Machine-learning estimates, not calculations

At the ML-predicted HSE06 level, an extra Be atom between lattice sites directly beside P substituting for As in zinc-blende GaAs (remark: shallow levels aren't counted) shows a thermodynamic charge transition level (+2/0) from the valence band of 0.91 eV.
At the ML-estimated HSE06 level, La at a site normally held by Hf and an extra Co atom between lattice sites side by side in HfO2 in Pca21 (remark: shallow levels aren't counted) shows a transition level above valence band (-2/-3) of 5.91 eV.
According to ML-estimated HSE06, the Ca_W-F_i pair in 2H-WS2 (remark: shallow levels aren't counted) has a ε(0/-1) − E_V of 0.13 eV.
At the ML-HSE06 level, Ta on Si's site next to interstitial Cl in c-Si (remark: shallow levels aren't counted) shows a +1/0 thermodynamic level (from VBM) of 0.74 eV.